Output of a DFT surrogate for known or invented materials.

With ML-r2SCAN+U, with HSE06's ε∞, we obtain for triclinic BiMgO3 (P-1, #2) a static k value of 22. With ML-DFT-r2SCAN, we obtain for orthorhombic Be2Al2O5 (Pna21, #33) a static k value of 8. Calculations on hexagonal Si3N4 (silicon nitride) (P63/m, #176) with ML-DFT-PBEsol yield a static k value of 8. With ML-DFT-r2SCAN, we obtain for monoclinic Na3TaO4 (sodium orthotantalate) (C2/m, #12) a static k value of 14. With ML-DFT-r2SCAN, we obtain for triclinic Co(SH)2·H2S (P1, #1) a static k value of 7. Calculations on cubic Sr2CoTeO6 (Fm-3m, #225) with ML-r2SCAN+U and HSE06 yield a static k value of 16. Calculations on orthorhombic KGa23O34 (Amm2, #38) with ML-DFT-HSE06 yield a static k value of 13. With ML-DFT-r2SCAN, we obtain for trigonal BaSrCaMgSi2O8 (P3m1, #156) a static k value of 14. With ML-DFT-r2SCAN, we obtain for ThRhSn (F-43m) a static k value of 30. Calculations on monoclinic RbPuP2S7 (P21/c, #14) with ML-DFT-r2SCAN yield a static k value of 9. Calculations on hexagonal Zn2W3O8 (P63mc, #186) with ML-DFT-r2SCAN yield a static k value of 13. With ML-r2SCANh, we obtain for rhombohedral Ba2Pb2Ti3HfO12 (R3m, #160) a static k value of 123. With ML-DFT-r2SCAN, we obtain for monoclinic PtSi15O32 (C2/m, #12) a static k value of 11. Calculations on rhombohedral Mg3InN3 (R3m, #160) with ML-DFT-r2SCAN yield a static k value of 16. With ML-r2SCANh, we obtain for rhombohedral Sr3Ti12NiO28 (R3, #146) a static k value of 46. Calculations on orthorhombic Mg14CdNiO16 (Pmmm, #47) with ML-r2SCAN+U and HSE06 yield a static k value of 11.